Estimates, from a fitted model

Columns: ML-estimated energy of formation [eV/atom]; ML-estimated thermal conductivity [W/(m K)]; ML-estimated mean atomic volume [Å^3]
AsF3 is -2.2 1.29 16.5
Cs2SiTe3 (C2/m, no. 12) is -0.9 0.68 44
AsIr3 (Cmmm, no. 65) is -0.11 15.4 14.4
Hf0.82Y0.18O1.943 is -3.8 2.19 11.9
pyrochlore Pt2Eu2O7 is -2.0 6.3 12.3
AlYb is -0.41 20.7 24
Ti2SN2 is -1.6 8.6 12.2
SnAgGd (P63mc, no. 186) is -0.59 2.20 24
Al14Ca11O32 (C2, no. 5) is -3.4 4.61 13.8
Ir3O8 is -0.68 48.8 11.1
Al2MnLiS7 is -1.0 1.83 22
Y4CaO7 is -3.8 3.04 14.2
FeGe3I14 is -0.32 0.56 41
Ge3Rh is -0.25 10.1 16.8
Au2Co6Ga3Ti9 is -0.47 7.7 14.5
CaSi3 is -0.29 18.1 18.8